According to ML-r2SCAN, hexagonal ScY$_{3}$Ge$_{2}$ (P6$_{3}$/mmc, #194) has an Im ε$_{inter}$ at ħω = 1 eV of 19.